# Neural-network predictions for possibly hypothetical materials (not first-principles results)

Zr4PtZn (I422) / ML-r2SCAN / Re ε_r at 633 nm wavelength -8.1
Hf2NiRu (I4/mmm, No. 139) / ML-r2SCAN / Re ε_r at 633 nm wavelength 1.5
Sr3TiSi2Sn4 (R3, No. 146) / ML-r2SCAN / Re ε_r at 633 nm wavelength 7.7
ScOs4As12 (Im-3, No. 204) / ML-r2SCAN / Re ε_r at 633 nm wavelength 20.4